Mg6Si4C4O7 (P-3m1) was studied in ML-HSE, where its birefringence δ equals 0.155.
Within ML-r²SCAN and r²SCAN+rVV10, K₂S (Pnma) is found to have a birefringence δ of 0.020.
Within ML-HSE, BaSrLi6MgO6 (P1) is found to have a birefringence δ of 0.025.
Within ML-HSE, Lu₂NiO₆Te (P2₁/c) is found to have a birefringence δ of 0.064.
InSe₃Y (Pm) was studied in ML-HSE, where its birefringence δ equals 0.234.
Within ML-r²SCAN, Ag₈F₁₀LiNa₃ (Cc) is found to have a birefringence δ of 0.380.
Within ML-r²SCAN+U and HSE06, Al₃CrMg₂O₈ (R3̄m) is found to have a birefringence δ of 0.037.
S₈SnSr₆ (I23) was studied in ML-r²SCAN, where its birefringence δ equals 0.000.
Within ML-HSE, Mg₂SSe (R3m) is found to have a birefringence δ of 0.004.
Sr3MgMn4O12 (Pm) was studied in ML-HSE, where its birefringence δ equals 0.130.
Within ML-r²SCAN, of the electrons alone, at long wavelengths, Ca4Fe3O10 (Pbca) is found to have a birefringence δ of 0.330.
Within ML-r²SCAN, O₉Sr₈ (Immm) is found to have a birefringence δ of 0.005.
Li2Mg2NiH8 (Pbam) was studied in ML-r²SCAN, where its birefringence δ equals 0.196.
Within ML-r²SCAN+U and HSE06, AgF₁₁FeZr₂ (C2/m) is found to have a birefringence δ of 0.020.
Ba₃Br₄Ca₃In₄O₁₀ (P1) was studied in ML-r²SCAN, where its birefringence δ equals 0.044.
Cu₂KPSe₄ (P2₁3) was studied in ML-r²SCAN and r²SCAN+rVV10, where its birefringence δ equals 0.020.
Within ML-r²SCAN and r²SCAN+rVV10, Bi₉MgSb₃SeSi₃ (Cmc2₁) is found to have a birefringence δ of 0.376.
Within ML-HSE, As₂Hf₂InLi₃O₁₄ (P1̄) is found to have a birefringence δ of 0.081.
FeIn₂MnS₁₄Y₆ (P6₃) was studied in ML-r²SCAN and HSE06, where its birefringence δ equals 0.039.
Within ML-r²SCAN+U and HSE06, Ca₃MgNb₂O₉ (C2/m) is found to have a birefringence δ of 0.043.
Within ML-r²SCAN, Ba₃Cl₂O₅Tm₂ (I4/mmm) is found to have a birefringence δ of 0.019.
Within ML-r²SCAN, O₆SnTi₂ (C2/c) is found to have a birefringence δ of 0.152.
Within ML-HSE06, of the electrons alone, at long wavelengths, In₂SiTe (I4̄2d) is found to have a birefringence δ of 0.029.
Within ML-HSE06, on the structure from r²SCAN+U, of the electrons alone, at long wavelengths, Sr5CaO6 (C2/m) is found to have a birefringence δ of 0.000.
Within ML-r²SCAN and r²SCAN+rVV10, Br₄LiTl (Pnna) is found to have a birefringence δ of 0.048.
AgO₆TlV₂ (C2/c) was studied in ML-HSE, where its birefringence δ equals 0.146.
Within ML-r²SCAN, Ca3ZnO4 (Pmmm) is found to have a birefringence δ of 0.020.
Within ML-HSE, F₆HgSnZn (P3̄1c) is found to have a birefringence δ of 0.021.
As₃LiSi₂ (Cmc2₁) was studied in ML-r²SCANh, of the electrons alone, at long wavelengths, where its birefringence δ equals 0.145.
Within ML-r²SCAN and r²SCAN+rVV10, BaCaMgSe3 (Cmcm) is found to have a birefringence δ of 0.038.
Within ML-HSE, CuBi2O4 (I41/amd) is found to have a birefringence δ of 0.128.
Within ML-HSE, ZrPN3 (C2/c) is found to have a birefringence δ of 0.181.